Estimates only: a machine-learned model predicted what each named method would give, and no value below is a calculation or measurement. Some random noise has been added.

ML-predicted HSE binding energy (positive if they attract) (between neutral defects) for F in an interstitial position adjacent to Ag in an interstitial position (F_i–Ag_i) in quartz (SiO2) (P3221): 5.6 eV.
Checked the ML-predicted HSE binding energy (positive if they attract) (between neutral defects) for F on O's site next to H on O's site in cubic Sc2O3 (Ia-3) and got about 2.41 eV.
In this work, the binding energy (positive if they attract) (between neutral defects) for the Zr–vacancy complex (Zrᵢ–V(B)) in cubic boron arsenide (F4̄3m) at the ML-predicted HSE level is 4.0 eV.
In this work, the association energy for neutral pair from neutral constituents (positive = bound) for an As atom occupying an O lattice site neighboring a Si atom occupying an O lattice site in rutile tin dioxide (#136) at the ML-predicted HSE level is 0.05 eV.
The ML-predicted HSE functional places the binding energy (positive if they attract) (between neutral defects) for tin replacing gallium adjacent to an interstitial niobium atom (Sn_{Ga}–Nb_{i}) in beta-gallium oxide at -0.6 eV.
ML-predicted HSE pair binding energy (neutral pair from neutral constituents, positive = bound) for the complex formed by a sodium dopant on a strontium site and a chromium dopant on a strontium site (Na_Sr–Cr_Sr) in tetragonal strontium titanium trioxide: about 2.9 eV.
Note on interstitial F next to interstitial Hf in C (Fd-3m): binding energy (positive if they attract) (between neutral defects) with ML-predicted HSE is 4.9 eV.
For a system consisting of As on S's site next to interstitial N in 2H-MoS2 (P63/mmc), the ML-predicted HSE association energy for neutral defects (> 0 is attractive) is about 1.5 eV.
ML-predicted HSE puts the pairing energy for neutral pair from neutral constituents (> 0 is attractive) for an interstitial Zr atom paired with an interstitial Ta atom in tetragonal TiSrO3 at 0.4 eV.
Entry for a pair made of an interstitial vanadium atom and As incorporated on the Ti sublattice in tetragonal SrTiO$_3$: ML-predicted HSE complex binding energy (positive = bound) for neutral defects = about 1.48 eV.
For reference, the ML-predicted HSE binding energy Eb for neutral defects (positive means attraction) for a complex of an O-site vacancy and a Sc interstitial (V_{O}–Sc_{i}) in tetragonal SrTiO3 (I4/mcm, no. 140) is 0.0 eV.
Checked the ML-predicted HSE E_bind for neutral defects (positive means attraction) for Cd_W-O_i in 2H-WS2 (P6_3/mmc, no. 194) and got 0.79 eV.
At the ML-predicted HSE level, the binding energy (positive if they attract) (between neutral defects) for a nearest-neighbor Si_O–Li_Ti pair in anatase (titania) is about 4.41 eV.
